Rough figures, taken from calculations and perturbed at random

[approximate HSE06] α-quartz SiO2, nearest-neighbour configuration of As at a site normally held by Si and F at a site normally held by O: binding energy (positive if they attract) (Fermi level at the valence band's top) = -0.9 eV
[approximate HSE06] ferroelectric orthorhombic HfO2, 1NN complex of the Zr-on-Hf substitution with La occupying one Hf site: binding energy (positive if they attract) (La_Hf(-1) + Zr_Hf(0) → La_Hf–Zr_Hf(-1)) = 0.01 eV